compound	space group	case	method	remark	result
K2Zr3O6(O2)	C2/m	-	ML-HSE06 hybrid DFT	-	electronic contribution to the dielectric constant 3.1
Ni6Si5	P2_1/m	neutral Vac_Ni, Ni-rich limit	ML-r2SCAN meta-GGA	-	formation energy E_f 1.5 eV
HfGa4P4	I4/m	neutral Vac_P, P-rich limit	ML-r2SCAN meta-GGA	-	formation energy E_f 2.2 eV
SrMg2Sb2 (0001) grown on PtS2 (0001)	-	-	ML-r2SCAN+rVV10	this method failed a lab check	work of separation 0.5 J/m^2
Ca4Bi2O9	P6_3/m	-	ML-r2SCAN, without spin-orbit coupling, over all directions	-	electron band mass 0.5 m_e
Hf0.45Sc0.34Ti0.21OxNy glass (N/(N+O) = 0.5)	-	-	ML-r2SCAN+rVV10	a learned potential made the glass	gravimetric density 6.9 g cm⁻³
AlAsSe3 (2L)	-	-	ML-r2SCAN+rVV10	this method failed a lab check	work of separation 0.26 J/m^2
amorphous Zn75In20Sn5 oxide	-	-	ML-r2SCAN+rVV10	a learned potential made the glass	energy of formation -1.6 eV/atom
(111)-oriented Ta5Pd surface	Cmmm	-	ML-r2SCAN meta-GGA	-	γ_surf 2.7 J/m^2
MgSe	P6_3/mmc	calculated at 300 K	ML-r2SCAN meta-GGA	-	isotopically pure κph 5 W/(m·K)
Sm4Zn3NiGe4O18	P-3m1	(10-11) surface	ML-r2SCAN meta-GGA	-	γ_surf 1.3 J/m^2
V2AlRh	P63/mmc	(21-30) surface	ML-RPBE	-	RPBE adsorption energy of O -2.0 eV
Pb2Mn5O12	P-1	Zn on Pb's site	ML-DD-RSH-CAM	further charges may be stable	(1+/0) charge transition level above the VBM 0.9 eV
CaIn2Se4	Cccm	Ga_In	ML-r2SCAN with HSE06 band edges	further charges may be stable	(0/1−) charge transition level above the VBM 2.5 eV
Cs2Ag3BiAu	P1	-	ML-r2SCAN, from the Fermi surface	-	direction-averaged plasma frequency 2.0 eV
Pm-3m NdZn(100) on P42/mnm Bi2MgO6(101), fit 2	-	-	ML-r2SCAN+rVV10 with HSE06 band edges	this method failed a lab check; 4f levels left out	Schottky barrier Φn -1.0 eV
LaRhO3 (100)/Cu3VS4 (110) interface	-	-	ML-r2SCAN+rVV10 with HSE06 band edges	-	valence band offset ΔEv (positive if lower in the substrate) -0.2 eV
AlN (10-10)/RbTbSe2 (0001) interface	-	-	ML-r2SCAN+rVV10 with HSE06 band edges	4f levels left out	valence band offset ΔEv (positive if lower in the substrate) -4.3 eV
KZrPH2O6	Pnma	P_i	ML-HSE06 hybrid DFT	further charges may be stable	(1+/0) charge transition level above the VBM 4.6 eV
Pd5B2 (201)/TlSbTe2 (01-12) contact, lattice match 2	-	-	ML-r2SCAN+rVV10 with HSE06 band edges	this method failed a lab check	Schottky barrier Φn 0.1 eV
(210)-oriented LiAgSb surface	F-43m	-	ML-BEEF-vdW, on RPBE's structures	-	energy of adsorption Ead of hydrogen at the BEEF-vdW level 0.1 eV
I4/mcm Mo5Si3(110) on Pmmn TaNi3(100)	-	-	ML-r2SCAN+rVV10	this method failed a lab check	work of separation 4.8 J/m^2
junction between GaSb and In0.375Al0.625P0.25Sb0.75 on a (001) Al0.875Ga0.125Sb substrate	-	-	ML-HSE06 with spin–orbit coupling	this method failed a lab check	conduction band offset ΔEc (positive if lower in the first layer) 0.4 eV
ClSe2 (2L)	-	-	ML-r2SCAN+rVV10	this method failed a lab check	work of separation 0.25 J/m^2